Machine-learning estimates for real and hypothetical materials.

Ni1 O6 Pb1 Te1 (P-31c); ML-DFT-HSE06; estimated band-gap energy 1.4 eV
Br4 K1 Sb1 (C2/c); ML-DFT-HSE06; estimated band-gap energy 3.5 eV
Ca1 Cu1 Se2 Te1 Y1 (Cmcm); ML-DD-r2SCANH with spin-orbit coupling; estimated band-gap energy 1.6 eV
F40 Ge2 Mg3 Sr15 (P1); ML-DFT-HSE06; estimated band-gap energy 6.2 eV